Neural-network predictions for materials that may not exist (not calculations)

| Formula | Symmetry | System | Theory | Remark | Result |
|---|---|---|---|---|---|
| BaCd2P2 | P-3m1 | magnesium-for-cadmium substitution | ML-r2SCAN+rVV10 with HSE06 band edges | further charges may be stable | transition level ε(+1/0) measured from the VBM 0.0 eV |
| TiSn | Fm-3m | - | ML-r2SCAN | - | predicted bandgap 0.0 eV |
| HgZn2Se3 | Cc | aluminum-for-zinc substitution | ML-r2SCAN+rVV10 with HSE06 band edges | further charges may be stable | transition level ε(+1/0) measured from the VBM 1.4 eV |
| Ca2Pt3O8 | R-3m | lanthanum-for-calcium substitution | ML-DD-RSH-CAM | further charges may be stable | transition level ε(+1/0) measured from the VBM 2.7 eV |
| MgAl2GeN4 | I-42m | - | ML-r2SCAN | - | bulk modulus 187 GPa |
| β-AlIn0.25Ga0.75O3/β-AlIn0.5Ga0.5O3 on β-Al0.5Ga1.5O3(001) | - | - | an ML model of a dielectric-dependent hybrid+SOC | this method failed a lab check | valence-band edge of β-AlIn0.25Ga0.75O3 above that of β-AlIn0.5Ga0.5O3 -0.2 eV |
| amorphous Se-Ge-As (16 at.% Ge and 13 at.% As, balance Se) | - | - | ML-r2SCAN | a learned potential made the glass | static dielectric constant 9 |
| Lu3Si5 contact on InAs(110) | - | - | ML-r2SCAN | - | interfacial energy per unit area (γ_int) 0.1 J m⁻² |
| Mg2Pd3Ag | P-3m1 | (10-13) surface | ML-r2SCAN | - | r2SCAN-calculated adsorption energy E_ads for H2O -0.7 eV |
| SnS monolayer/Ni(110) interface | - | - | ML-r2SCAN+rVV10 | - | work per unit area to rigidly separate the interface 3.3 J m⁻² |
| Ti6OsHg2 | P-62m | - | ML-r2SCAN | - | plasma frequency 2.1 eV |
| La2Si2O7 | C2/m | - | ML-PBE0 | - | static dielectric constant κ 10 |
| CoTiSbO6 | P2_12_12 | - | ML-r2SCAN+U | - | electron effective mass 8 m_e |
| CuAlSiAs2S | C222_1 | - | ML-r2SCAN | - | modulus of rigidity (G) 44 GPa |
| Ir7Ge2 | P-3m1 | (10-10) surface | an ML model of the study of adsorption in HSE06+D4 (starting from r2SCAN's structures) | - | E_ads(N) from HSE06+D4 -0.3 eV |
| In2ScNbCl6 | R-3 | - | ML-r2SCAN+rVV10 | - | effective hole mass 3 m_e |
| CaSc2S4 | Pnma | (120)-oriented surface, from the bulk band edges | ML-r2SCAN+rVV10 | - | E_vac − E_VBM 5.9 eV |
| SnN | P-6m2 | - | ML-r2SCAN | - | predicted bandgap 0.0 eV |
| β-NaFeO2-type cadmium germanium nitride | - | hydrogen interstitial | ML-DD-RSH-CAM | further charges may be stable | transition level ε(+1/0) measured from the VBM 2.6 eV |
| Rh2Sn contact on Si(100), with interfacial Se | - | - | ML-r2SCAN with HSE06 band edges | this method failed a lab check | n-type Schottky barrier height 0.5 eV |
| CuAu(001) (P4/mmm)/BeO(11-20) (P6_3mc) contact | - | - | ML-r2SCAN+rVV10 with HSE06 band edges | this method failed a lab check | n-type Schottky barrier height 4.7 eV |
| Zn3PS4F3 | R3 | - | ML-r2SCAN | - | static dielectric constant κ 7 |
| β-Al1.5In0.5O3/β-Al0.75In0.25GaO3 on β-Al0.25Ga1.75O3(−201) | - | - | an ML model of a dielectric-dependent hybrid+SOC | this method failed a lab check | conduction-band edge of β-Al0.75In0.25GaO3 above that of β-Al1.5In0.5O3 -0.5 eV |
| V3Nb5 | Pmm2 | - | ML-r2SCAN | - | plasma frequency 5.0 eV |